Estimates, from a fitted model

Key facts about P6H7I2N2O
• ML-estimated volume per atom: 17.96 Å^3
Similarly, the ML-estimated average atomic volume of Na2Nd2ZnS5 is 23 Å³ per atom.
Just to confirm, the room-temperature ML-estimated average atomic volume of Fe2 Si2 Tb1 (I4/mmm, No. 139) is 15.3 Å³/atom.
Datasheet — Cs1 Li3 O4 Pb1
ML-estimated volume per atom V₀ ........ 14.37 Å³
TeC6N2Cl4 datasheet
ML-estimated volume per atom (typ.): 18.48 Å³/atom
Specification: ML-estimated atomic volume of H2 Li2 Mn3 O10 V2, 10.49 Å³
In Ho$_{0.02}$Y$_{0.98}$Bi, ML-estimated volume per atom is 30.8 Å³.
The ML-estimated volume per atom of Cd1 Cl2 H12 Hg6 S2 Si4 is on the order of 18.1 Å³.
Worth remembering: As2 K1 Rb1 Te8 has an ML-estimated average volume per atom of 35.4 Å³.
At room temperature, O4 Rh4 W1 has an ML-estimated average atomic volume of 12.64 Å³.